Task: estimate the ML-r2SCAN+rVV10 result for K₂BaOsO₄ (C222₁).
Answer: average linear thermal expansivity at room temperature 16 ppm/K

Q: What does ML-r2SCAN+rVV10 give for ordered Mg₀.₁₂₅Cd₀.₈₇₅Te (F4̄3m)?
A: The average linear thermal expansivity at room temperature is 5 ppm/K.

Q: What does ML-r2SCAN, quasi-harmonic to first order give for Zn₅Co₆Mo₈Au₅ (Amm2)?
A: The r²SCAN orientation-averaged coefficient of linear thermal expansion at room temperature is 11 ppm/K.

Q: What does ML-r2SCAN, quasi-harmonic to first order give for MnIr₈ (I4/mmm)?
A: The r²SCAN orientation-averaged coefficient of linear thermal expansion at room temperature is 7 ppm/K.

Task: estimate the ML-r2SCAN, quasi-harmonic to first order result for Sc2Au3Ga9 (C2/c).
Answer: r²SCAN orientation-averaged coefficient of linear thermal expansion at room temperature 17 ppm/K

Task: estimate the ML-r²SCAN result for Ga2(SeO4)3 (R-3).
Answer: average linear thermal expansivity at room temperature 9 ppm/K

Task: estimate the ML-r2SCAN+rVV10 result for K2Zn9SiHg3Te17 (Pm).
Answer: average linear thermal expansivity at room temperature 11 ppm/K

Task: estimate the ML-r2SCAN, quasi-harmonic to first order result for C32H36FeN4 (P-1).
Answer: r²SCAN orientation-averaged coefficient of linear thermal expansion at room temperature 22 ppm/K

Task: estimate the ML-r2SCAN+U+rVV10 result for CuOs₂O₆ (P4₂/mnm).
Answer: average linear thermal expansivity at room temperature 5 ppm/K

Task: estimate the ML-r²SCAN result for Sr₂Hf₇O₁₆ (R3̄).
Answer: average linear thermal expansivity at room temperature 7 ppm/K

Q: What does ML-r²SCAN give for Mg2Si2AsP3 (C2)?
A: The average linear thermal expansivity at room temperature is 4 ppm/K.

Q: What does ML-r2SCAN, quasi-harmonic to first order give for ThAsSe (P4/nmm)?
A: The r²SCAN orientation-averaged coefficient of linear thermal expansion at room temperature is 12 ppm/K.

Task: estimate the ML-r²SCAN result for BaSeF (C2/m).
Answer: average linear thermal expansivity at room temperature 18 ppm/K

Task: estimate the ML-r2SCAN, quasi-harmonic to first order result for Rb₈In₃Re₁₂Te₃₃Ru₆ (P1̄).
Answer: r²SCAN orientation-averaged coefficient of linear thermal expansion at room temperature 15 ppm/K

Task: estimate the ML-r²SCAN result for Nb2GaCu12 (P4/mmm).
Answer: average linear thermal expansivity at room temperature 13 ppm/K

Task: estimate the ML-r²SCAN result for NaSr₄Ge₃ (I4/mcm).
Answer: average linear thermal expansivity at room temperature 19 ppm/K